Estimates, from a fitted model

Columns: ML-estimated volume per atom [Å³]; ML-estimated indentation hardness [GPa]; ML-estimated highest phonon frequency [cm⁻¹]
BiTeCl₀.₁I₀.₉ | 37 0.80 166
Al₄H₈NaOFeCl₄ | 15.4 2.08 1885
Be₂TlCrS₃Cl₂ | 21 2.55 709
PrSCl | 24 1.97 295
BaZnSi₀.₇Ge₀.₃ | 27 3.40 289
GeBi₂S₅ | 24 1.58 385
YV₂Fe₅Sn₂O₁₄ | 10.9 9.5 714
KSrSe₂IO₄F₂ | 19.3 1.65 810
CsK₂GaP₂ | 31 1.93 347
Sb₂H₁₀C₄Cl₈O₃ | 16.3 0.93 3040
Y6Mg4Cd5Te18 | 32 1.87 236
TaVAg₆S₈ | 23 1.43 460
TlGaH₂OF₄ | 12.6 1.81 1973
Hg₃In₂Ag | 22 0.81 125
CoLa₂S₆Sc | 21 3.66 377
CuH2Ir3S | 11.8 6.0 1238
CaPt(PS₄)₂ | 23 2.18 591
Cd₂I₇H₁₈C₃N₉ | 16.8 0.83 3216
P-3m1 CaP2PtO8 | 12.2 8.4 1119
Na₂LiLaO₄ | 13.1 3.77 660
La₃SiS₆Cl | 24 3.22 563
ordered RbLi₀.₂₅Cs₀.₇₅SeO₄ | 19.6 1.38 932
Sr₃LiRu₂S₉ | 21 3.29 468
Rb₂Na₂Sm₄Ta₂O₁₃ | 15.4 6.4 763